{"formula": "ScMg6Zn4", "sg": "P-6m2, no. 187", "case": "(0001) surface", "xc": "ML-r²SCAN", "surface energy [J/m2]": 0.86}
{"formula": "I4/mcm Ba3SiO5(112) on F-43m ScPdSb(100), fit 3", "xc": "ML-r2SCAN+rVV10 with HSE06 band edges", "valence offset (film less substrate) [eV]": -2.16}
{"formula": "K2SeOF4", "sg": "Cmcm, no. 63", "xc": "ML-r²SCAN", "mean electron effective mass [m_e]": 2.9}
{"formula": "fcc Pt(111)/orthorhombic KO(111)", "xc": "ML-r2SCAN+rVV10 with HSE06 band edges", "remark": "this method failed a lab check", "electron barrier [eV]": 3.36}
{"formula": "Ca4HoGe15", "sg": "R-3m, no. 166", "xc": "ML-GGA-PBEsol", "remark": "4f levels left out", "estimated band gap [eV]": 0.00}
{"formula": "C18H10N4O4Zn", "sg": "P-1", "xc": "ML-r2SCAN+rVV10", "shear modulus [GPa]": 8.1}
{"formula": "rhombohedral NaBiO3(0001)/cubic Si(100) heterostructure", "xc": "ML-r2SCAN+rVV10 with HSE06 band edges", "valence offset (film less substrate) [eV]": -2.65}
{"formula": "BaF2", "sg": "Fm-3m, no. 225", "case": "La_Ba defect", "xc": "ML-r2SCAN with HSE06 band edges", "remark": "further charges may be stable", "transition level above valence band (+1/0) [eV]": 8.01}
{"formula": "Sr3Co2Ge3", "sg": "Cmcm, no. 63", "case": "(010) surface", "xc": "ML-r²SCAN", "adsorption energy of CO by r2SCAN [eV]": -1.37}
{"formula": "SrCaO2", "sg": "I41/amd, no. 141", "case": "F_O defect", "xc": "ML-r2SCAN with HSE06 band edges", "remark": "further charges may be stable", "transition level above valence band (+1/0) [eV]": 5.02}
{"formula": "single-layer PbI2/Cd(10-10) interface", "xc": "ML-r2SCAN+rVV10 with HSE06 band edges", "remark": "this method failed a lab check", "electron barrier [eV]": -0.17}
{"formula": "Ba2CuMoO6", "sg": "C2/m, no. 12", "xc": "ML-r²SCAN", "electronic permittivity": 5.49}
{"formula": "Fe2RhPd", "sg": "I4/mmm, no. 139", "xc": "ML-r²SCAN", "phonon-limited resistivity at 300 K [μΩ cm]": 6.0}
{"formula": "NaGeO(PO4)", "sg": "C2/c", "xc": "ML-r²SCAN", "remark": "without LO-TO splitting", "highest zone-center phonon frequency [cm-1]": 1122}
{"formula": "BaPt2As", "sg": "I-42d, no. 122", "case": "(100) surface", "xc": "ML-r²SCAN", "surface energy [J/m2]": 0.64}
{"formula": "hexagonal PdTe(10-10)/tetragonal CuBSe2(110)", "xc": "ML-r2SCAN+rVV10 with HSE06 band edges", "remark": "this method failed a lab check", "electron barrier [eV]": 1.71}
{"formula": "Bi3O2S3", "sg": "I4/mmm, no. 139", "case": "(001) surface", "xc": "an ML model of the study of adsorption in HSE06 (starting from r2SCAN's structures)", "adsorption energy of CO by HSE06 [eV]": -0.11}
{"formula": "Hg0.6875Zn0.3125S0.0625Te0.9375/HgZnTe (Hg fraction 0.625) heterojunction grown on CdTe(110)", "xc": "ML-HSE06+SOC", "remark": "this method failed a lab check", "electron barrier from the first layer into the second [eV]": 0.16}
{"formula": "Gd2AlO3N", "sg": "I4mm, no. 107", "case": "(110) surface", "xc": "ML-r²SCAN", "ionization energy [eV]": 4.60}
{"formula": "C7H14N2O4", "sg": "P-1, no. 2", "xc": "ML-HSE", "estimated band gap [eV]": 6.03}
{"formula": "amorphous Hf0.65Ba0.35O0.81N0.56", "xc": "ML-r2SCAN with HSE06's shift", "remark": "a learned potential made the glass; this method failed a lab check", "estimated Tauc gap [eV]": 3.27}
{"formula": "amorphous Al2O3–SiO2–TiO2 (42.9 mol% Al2O3, 48.6 mol% SiO2, 8.6 mol% TiO2)", "xc": "ML-r2SCAN+rVV10", "remark": "a learned potential made the glass", "Young's modulus [GPa]": 111}
{"formula": "single-layer SnS/AuIn2(111) interface", "xc": "ML-r2SCAN+rVV10", "unrelaxed work of separation [J/m²]": 0.59}
{"formula": "BaCd2S3", "sg": "Pc", "xc": "ML-r2SCAN+rVV10", "shear modulus [GPa]": 15.4}
{"formula": "single-layer ZrS2/AuAl2(111) interface", "xc": "ML-r2SCAN+rVV10", "unrelaxed work of separation [J/m²]": 1.03}
{"formula": "CaMg4Se5", "sg": "P1, no. 1", "xc": "ML-r²SCAN", "hole mass [m_e]": 1.56}
{"formula": "Pd3SnO8", "sg": "Pmn21, no. 31", "xc": "ML-r²SCAN", "mean lattice thermal conductivity with one isotope of each element at 300 K by the Boltzmann equation in r2SCAN [W/(m K)]": 36}
{"formula": "CaSnTeSe", "sg": "P4/nmm", "xc": "ML-r2SCAN+rVV10", "mean electron effective mass [m_e]": 0.161}
{"formula": "PtHfO4", "sg": "P2/c, no. 13", "xc": "ML-r²SCAN", "formation energy [eV/atom]": -2.14}
{"formula": "Ima2 Ca2Al2O5(010) on I4mm BaSrTi2O6(100) [perovskite (110)]", "xc": "ML-r2SCAN+rVV10 with HSE06 band edges", "valence offset (film less substrate) [eV]": 0.18}
{"formula": "Pm-3n Nb3Au(110) on I4/mmm NbGa3(112)", "xc": "ML-r2SCAN+rVV10", "remark": "this method failed a lab check", "work of separation [J/m²]": 4.10}
{"formula": "IrZnF7", "sg": "Pmma, no. 51", "xc": "ML-r2SCAN+rVV10", "bulk modulus [GPa]": 34.4}